| crystal | symmetry | case | method | remark | result |
|---|---|---|---|---|---|
| LiGa2SiSe2S | P-1 | - | ML-r2SCAN | - | me* 0.46 m_e |
| O4RuSr | I41/a | - | ML-r²SCAN+U | - | rigidity modulus 26.9 GPa |
| Br4LiTl | P2/c | - | ML-r²SCAN+rVV10 | without LO-TO splitting | ω_max(Γ) 267 cm-1 |
| MgO6Sr2Te | Fm-3m | neutral O vacancy (VO), O-rich | ML-r2SCAN | - | formation enthalpy 3.72 eV |